Values estimated by a neural network for possibly hypothetical materials (not simulated directly)

[ML-r2SCAN+rVV10 with HSE06 band edges] rhombohedral KDyS2(10-14) covered by zircon-type HfSiO4(100) (remark: 4f levels left out): band offset VBM(HfSiO4) − VBM(KDyS2) = -2.88 eV